According to ML-r2SCAN meta-GGA, La2Ir2Al (Immm, no. 71) has an interband part of Im ε(ω) at a photon energy of 1.5 eV of 20.2.
According to ML-r2SCAN+U, Ba2NbO4 (P21/c, no. 14) (300 K) has a κ_L at 100 nm grain size of 1.08 W/m·K.
According to ML-r2SCAN+rVV10, CaSr2Pt2 (Cmc21) has a stiffness coefficient c44 of 18.3 GPa.
According to ML-r2SCAN+U+rVV10, Se2H6CoO6 (P21/c) has a stiffness coefficient c11 of 51 GPa.
At the ML-r2SCAN+rVV10 level, YSi(111) on top of CuAlS2(110) shows an interfacial dipole energy of -0.90 eV.
According to ML-r2SCAN meta-GGA, Fr2TeOF4 (Cmcm, no. 63) has a r2SCAN E_g w/o SOC of 5.45 eV.
According to ML-r2SCAN+rVV10, W(110) on Ta-ended TaN(10−12) (tungsten carbide structure) (remark: this method failed a lab check) has an adhesion work (no more than twice the surface energy of the metal) of 4.74 J m-2.
At the ML-r2SCAN meta-GGA level, VCr3Os8 (Cm, no. 8) shows a maximum local magnetic moment of 2.10 μB.
According to ML-r2SCAN meta-GGA, BaZn2Ag6Ge6 (P4mm, no. 99) has an interband part of Im ε(ω) at a photon energy of 0.5 eV of 99.
According to ML-r2SCAN meta-GGA, Rh2NiGa (P4/mmm) has a minimum unscreened plasma energy over polarizations of 4.04 eV.
At the ML-r2SCAN + spin-orbit coupling level, RbHP2O6 (C2/c, no. 15) shows a valence-band spin-splitting constant of 0.0000 eV Å.
According to ML-r2SCAN meta-GGA, Ba5V3ZnIn6 (I4/mmm, no. 139) has a mean sound speed of 1.98 km s⁻¹.
According to ML-r2SCAN meta-GGA, MnInBi2Pt7 (P-31c, no. 163) has a largest sphere-integrated spin magnetisation of 4.11 μB.
According to ML-r2SCAN meta-GGA, Pt2Zn5Sn (Cmcm, no. 63) has a ρ_0 × λ of 14.3 ×10⁻¹⁶ Ω m².
At the ML-r2SCAN meta-GGA level, CaZnAl4Ge4 (P4/mmm, no. 123) shows a ρ_0 × λ of 54.8 ×10⁻¹⁶ Ω m².
According to ML-r2SCAN+U, Ta8V12Pd5O45 (P63/mmc) has a d ln μ/d ln V of the magnetic moment μ of 0.41.
At the ML-r2SCAN meta-GGA level, La2Zr12Si6Sn4B (R-3m) shows a mass per unit volume of 6.29 g/cc.
At the ML-r2SCAN meta-GGA level, Ca3CuSb3 (C2/m, no. 12) shows an interband ε_2 averaged over 800–2500 nm of 7.9.
According to ML-r2SCAN meta-GGA, MnFeHgPd8 (Pmmm, no. 47) has a largest sphere-integrated spin magnetisation of 4.08 μB.
At the ML-r2SCAN+rVV10 level, ZnAl2SnO6 (Pna21, no. 33) shows a cohesive energy per atom of 5.54 eV per atom.
At the ML-r2SCAN meta-GGA level, CuGa (Pnma) shows an average phonon frequency of 147 1/cm.
According to ML-r2SCAN+rVV10, TbSbSe (P4/nmm, no. 129) has a reflectance at 633 nm of 47.1 %.
According to ML-r2SCAN+rVV10, SrCaBeBi2 (Cmc21, no. 36) (300 K) has a heat-capacity-weighted anharmonic linewidth (% of frequency) of 1.61.
According to ML-r2SCAN + spin-orbit coupling, As16H13N3O5S (P-1, no. 2) has a linear spin-splitting coefficient of the conduction band of 0.0000 eV Å.
At the ML-HSE06 + spin-orbit coupling level, the junction between GaAs0.375P0.625 and In0.3125Al0.5625Ga0.125As, coherently strained to (001)-oriented In0.3125Ga0.6875As shows an estimated bandgap of GaAs0.375P0.625 of 1.22 eV.
According to ML-r2SCAN+rVV10, CsGd2Ag3Te5 (Cmcm) has a largest sphere-integrated spin magnetisation of 7.10 μB.
According to ML-r2SCAN + spin-orbit coupling, C9H18CoN3OS2 (P-1, no. 2) has a conduction-band spin splitting of 0.0 meV.
According to ML-r2SCAN+rVV10, AsO2 (arsenic dioxide) (Fmm2, no. 42) has a net magnetic moment μ of 0.000 μ_B/atom.
At the ML-r2SCAN+rVV10 shifted to the HSE06 gap level, C8H2Ag5N5O9 (P-1) shows a direct absorption onset at α = 1 μm⁻¹ of 2.94 eV.
At the ML-r2SCAN shifted to the HSE06 gap + spin-orbit coupling level, BaHf2ZrTeCl12 (Cmm2, no. 35) shows a Δn(λ → ∞) of 0.085.
According to ML-r2SCAN+U, SrSn(CO3)2 (P3m1, no. 156) has a stiffness coefficient c33 of 49 GPa.
At the ML-r2SCAN meta-GGA level, Ni2Fe2Rh (C2/m, no. 12) shows a minimum unscreened plasma energy over polarizations of 5.16 eV.